Properties predicted by machine learning for materials that may not exist (not first-principles results):

SmZn12 (I4/mmm) by ML-r2SCAN => ωp 5.66 eV